Estimated by a model fitted to DFT

4H-SiC, complex of C-site Ge and C-site Pd / estimated hybrid DFT (HSE06) / Eb ((Ge_{C}-Pd_{C})′ formed from Ge_{C}^{×} + Pd_{C}′, isolated defects minus complex) 0.1 eV
α-quartz SiO2, complex of Si-site Al and Si-site Ca / surrogate hybrid DFT (HSE06) / Eb (EF at the CBM, isolated defects minus complex) -1.99 eV
beta-Si3N4 (P63/m, #176), complex of N-site I and Si-site Nb / ML-estimated hybrid DFT (HSE06) / Eb ((I_{N}-Nb_{Si})^{•} formed from I_{N}^{•} + Nb_{Si}^{×}, isolated defects minus complex) 2.17 eV
monoclinic ZrO2, complex of Zr-site Hf and Zr-site Zn / ML-estimated hybrid DFT (HSE06) / Eb ((Hf_{Zr}-Zn_{Zr})′′ formed from Hf_{Zr}^{×} + Zn_{Zr}′′, isolated defects minus complex) 0.06 eV
monoclinic HfO2 (P21/c), W on Hf's site next to interstitial Ni / surrogate hybrid DFT (HSE06) / Eb (neutral pair from neutral constituents, isolated defects minus complex) 0.48 eV
C (Fd-3m, #227), complex of H at an interstitial site and vanadium at an interstitial site / ML-estimated hybrid DFT (HSE06) / Eb ((H_{i}-vanadium_{i})^{••} formed from H_{i}^{×} + vanadium_{i}^{••}, isolated defects minus complex) 1.6 eV
bixbyite In2O3 (Ia-3, #206), complex of In-site Ga and O-site Te / ML-hybrid DFT (HSE06) / Eb (EF at midgap, isolated defects minus complex) 0.99 eV